Machine-learning estimates (not first-principles results).

formula & theory & remark & result \\
\hline
SiS$_2$(110) (Ibam)/Sr$_2$TiO$_4$(001) (I4/mmm) interface, coincidence cell 2 & ML-r²SCAN+rVV10 & this method failed a lab check & work of separation 0.2 J/m² \\
non-crystalline silicon strontium aluminum oxide (Sr/(Si+Sr+Al) = 0.35, Al/(Si+Sr+Al) = 0.09) & ML-r2SCAN & a learned potential made the glass & static dielectric constant 8 \\